# Estimates from a network trained on simulations (not calculations)

| Crystal | Symmetry | Case | Functional | Trap depth of the deepest defect level, relative to the nearest band edge [eV] |
|---|---|---|---|---|
| Cs$_{2}$Se$_{2}$ | Pbam | H interstitial | ML-r2SCAN+rVV10, against HSE06's band edges | 0.9 |